Estimated by a model fitted to DFT

ML-estimated HSE06 predicts that a Be_i interstitial beside a W atom occupying a Hf site in monoclinic HfO2 has a binding energy (positive if they attract) (W_Hf(+1) + Be_i(+2) → W_Hf–Be_i(+3)) of -0.22 eV. estimated HSE06 predicts that In substituting for Zr next to Lu in place of one Zr atom in m-ZrO2 has a reaction energy gain for In_Zr(-1) + Lu_Zr(-1) → In_Zr–Lu_Zr(-2) of -0.13 eV. surrogate HSE06 gives Ge on the La sublattice in the first coordination shell of the N-on-O substitution in A-type La2O3 a complex binding energy for total charge 0 of 0.93 eV. surrogate HSE06 predicts that interstitial Na paired with an O interstitial in 3C-SiC [F-43m] has an energy gain upon Na_i(+1) + O_i(0) → Na_i–O_i(+1) of 0.59 eV. estimated HSE06 predicts that the Mo_Ga-Ta_Ga complex in beta-Ga2O3 [C2/m] has a binding energy (positive if they attract) (Mo_Ga(0) + Ta_Ga(+1) → Mo_Ga–Ta_Ga(+1)) of 0.25 eV. ML-HSE06 gives H on Si's site next to interstitial Cl in Si-I a reaction energy gain for H_Si(-1) + Cl_i(+1) → H_Si–Cl_i(0) of 1.55 eV. ML-HSE06 predicts that a complex of a Nb atom occupying an In site and S at an O site in bixbyite In2O3 has an energy released by the reaction Nb_In(+2) + S_O(+6) → Nb_In–S_O(+8) of -2.69 eV. ML-estimated HSE06 predicts that the F_N-La_Ga complex in wurtzite GaN has an energy gain upon F_N(+2) + La_Ga(0) → F_N–La_Ga(+2) of 0.74 eV. ML-predicted HSE06 predicts that Ga on the Al sublattice next to the H interstitial in w-AlN has a stabilization energy of the pair in Ga_Al(0) + H_i(+1) → Ga_Al–H_i(+1) of 0.16 eV. ML-estimated HSE06 predicts that the first-neighbour pair formed by a single O vacancy and a single Ba atom replacing Y in bixbyite Y2O3 has a binding energy (positive if they attract) (Fermi level at the conduction band's bottom) of -0.02 eV. surrogate HSE06 gives substitutional Ba on the Hf site as a nearest neighbour of La occupying one Hf site in hafnon, HfSiO4 a fixed-charge binding energy for Ba_Hf(+1) + La_Hf(0) → Ba_Hf–La_Hf(+1) of 0.14 eV. ML-predicted HSE06 predicts that substitutional Sn on the Si site next to an interstitial K atom in β-Si3N4 has a complex binding energy, Sn_Si(-2) + K_i(-1) → Sn_Si–K_i(-3) of 0.23 eV. surrogate HSE06 gives a nearest-neighbor pair of interstitial chlorine and substitutional calcium on the titanium sublattice in anatase TiO2 [I41/amd] a binding energy with pair and constituents neutral of 1.98 eV. ML-estimated HSE06 gives the Fe-on-Al substitution directly beside the C_Al substitutional defect in sapphire (Al2O3) a binding energy associated with C_Al(+2) + Fe_Al(+1) → C_Al–Fe_Al(+3) of 0.14 eV. estimated HSE06 predicts that a lithium atom at an interstitial site beside substitutional sulfur on the germanium sublattice in SiGe, ordered as zinc blende (the real alloy is random) has an energy released by the reaction S_Ge(+2) + Li_i(+1) → S_Ge–Li_i(+3) of -0.66 eV. ML-estimated HSE06 predicts that O on As's site next to W on Ga's site in zinc-blende GaAs [F-43m] has a binding energy (attraction positive) for O_As(-1) + W_Ga(+1) → O_As–W_Ga(0) of 1.33 eV.